compound	method	remark	work of separation [J m-2]
Rh(001)/Zr-terminated Zr₂SnC(0001) interface	ML-r2SCAN+rVV10	this method failed a lab check	5.84
Os(0001)/LaAlO₃(10−14) interface	ML-r2SCAN+rVV10	this method failed a lab check	1.43
Pt₃Sn(111)/corundum-structured Ga₂O₃(01−12) interface	ML-r2SCAN+rVV10	this method failed a lab check	1.50
Pt(001)/HfSi(111) interface	ML-r2SCAN+rVV10	this method failed a lab check	5.07
Fe(110)/PtSi(011) interface	ML-r2SCAN+rVV10	this method failed a lab check	3.49
Ba(110)/KCl(110) interface	ML-r2SCAN+rVV10	this method failed a lab check	0.33
Rh(111) on Ta-ended Ta2N(10−11) (ε-Fe2N structure)	ML-r2SCAN+rVV10	this method failed a lab check	5.71
Pb(111)/ZrSi(111) interface	ML-r2SCAN+rVV10	this method failed a lab check	1.36
Au(111)/TaB(111) interface	ML-r2SCAN+rVV10	this method failed a lab check	3.01
Cu(001)/Ti₅Si₃(10−10) interface	ML-r2SCAN+rVV10	this method failed a lab check	3.50
Ba(110)/Al-terminated Ti₃AlC₂(0001) interface	ML-r2SCAN+rVV10	this method failed a lab check	1.48
CoAl(110)/SrMoO₃(110) interface	ML-r2SCAN+rVV10	this method failed a lab check	2.07
NiAl(110) on Sc2O3(110) (bixbyite structure)	ML-r2SCAN+rVV10	this method failed a lab check	1.18
Cu₃Au(111)/MoO₂(010) interface	ML-r2SCAN+rVV10	this method failed a lab check	0.93
Pb(111)/N-terminated ε-TaN-structured TaN(11−21) interface	ML-r2SCAN+rVV10	this method failed a lab check	1.20
Na(110)/Sc₂Si₂O₇(110) interface	ML-r2SCAN+rVV10	this method failed a lab check	0.52